| Formula | Symmetry | Functional | Remark | Result |
|---|---|---|---|---|
| NaGa7Ge8O27 | #1 | ML-r2SCAN meta-GGA | - | ion-clamped dielectric constant (r²SCAN) 3.15 |
| non-crystalline Lu2O3-doped TiO2 (10.5 mol% Lu2O3) | - | ML-r2SCAN+rVV10 | a learned potential made the glass | density (d) 5.06 g cm⁻³ |
| Er2CuS | Cmcm | ML-r2SCAN meta-GGA | - | bulk modulus 91 GPa |
| Pm-3n Nb3Te(110) on Imma SiB3(110) | - | ML-r2SCAN+rVV10 with HSE06 band edges | this method failed a lab check | n-type barrier height 0.79 eV |
| non-crystalline Si0.5In0.34Y0.16O1.55N0.13 | - | ML-r2SCAN meta-GGA | a learned potential made the glass | ΔE_form -2.64 eV/atom |
| Li4Cu2SbAsS8 | #81 | ML-r2SCAN meta-GGA | - | ion-clamped dielectric constant (r²SCAN) 6.22 |
| Ge10H8N8Pt | #15 | ML-r2SCAN+rVV10 | - | electron effective mass m* 0.83 m_e |
| TiNb2O6 | #5 | ML-r2SCAN+U | - | E_f -2.97 eV/atom |
| HfAl4C4 | #186 | ML-HSE06 + spin-orbit coupling | - | mh* 0.86 m_e |
| SrO(001) (rock salt type) covered by CoAl(110) | - | ML-r2SCAN+rVV10 with HSE06 band edges | - | n-type barrier height 2.65 eV |
| interface of Al0.1875Ga0.8125As0.125Sb0.875 with In0.1875Al0.8125As0.375Sb0.625, coherently strained to (110)-oriented AlSb | - | ML-HSE06 + spin-orbit coupling | this method failed a lab check | CBO (second layer relative to the first layer) 0.43 eV |
| Na3InS3 | #15 | ML-r2SCAN and HSE06 | - | static relative permittivity 8.9 |